ML-DFT (r2SCAN) predicts that V2AlC on H-terminated diamond(001) has an interface energy of 2.38 J/m².
ML-DD-RSH-CAM gives the tellurium vacancy in trigonal SnInTe$_3$ in P-31m (remark: further charges may be stable) a transition level above valence band (0/-1) of 0.87 eV.
an ML model of the study of a defect (r²SCAN+rVV10, against HSE06's band edges) predicts that a nickel interstitial in rhombohedral BiSbTe$_3$ in R3m (remark: further charges may be stable) has a defect's formation energy in mid-gap, under the growth that favours it of 1.20 eV.
ML-DFT (r2SCAN) gives the (100) face of tetragonal Th$_2$KSi$_6$N$_{11}$ in P4bm an ionization potential of 4.41 eV.
ML-r²SCAN+U predicts that monoclinic GaV$_2$O$_{10}$Sb$_2$ in P2$_1$/c has an electron effective mass of 5.7 m_e.
ML-DFT (r2SCAN) gives orthorhombic Rh$_2$Ni$_{13}$TaCa$_2$ in Pbam a formation energy of -0.13 eV/atom.
ML-r²SCAN+rVV10 predicts that amorphous Si$_{0.81}$Li$_{0.19}$O$_{0.686}$N$_{0.686}$ (remark: a learned potential made the glass) has a density of 2.65 g/cm³.
an ML model of the study of adsorption in HSE06 (starting from r²SCAN's structures) gives the (211) face of tetragonal Mo$_3$Si$_2$ in P4/mbm an adsorption energy of H by HSE06 of -0.97 eV.
ML-DFT-LDA gives the neutral oxygen vacancy in monoclinic InHf$_2$O in C2/c (O-rich) a formation energy of 5.54 eV.
ML-r²SCAN+rVV10 gives monoclinic V$_3$S$_4$O$_2$F in P2$_1$/c a shear modulus of 27.9 GPa.
ML-DFT (r2SCAN) gives triclinic Ge$_7$Si$_{25}$ in P1 (temperature: 300) a mean lattice thermal conductivity with one isotope of each element at 300 K by the Boltzmann equation in r2SCAN of 45 W/(m K).
ML-DFT (r2SCAN) predicts that ScAs on GaP(001) has an interface energy of 0.70 J/m².
ML-r²SCAN+rVV10 with HSE06 band edges gives the Cu(001)–AlF$_3$(01−12) interface an electron barrier of 1.95 eV.
ML-RPBE gives the (11-1) face of monoclinic HfZnK$_2$SeS$_3$ in Cm an adsorption energy of CO by RPBE of -0.43 eV.
ML-r²SCAN+rVV10 predicts that the (100) face of monoclinic MnSr$_2$Ba$_3$As$_3$P in P2$_1$/c has a surface energy of 0.68 J/m2.
an ML model of a dielectric-dependent hybrid + SOC predicts that β-Al1.25In0.5Ga0.25O3/β-AlIn0.5Ga0.5O3 on β-Al0.25Ga1.75O3(−201) (remark: this method failed a lab check) has an electron barrier from the first layer into the second of -0.34 eV.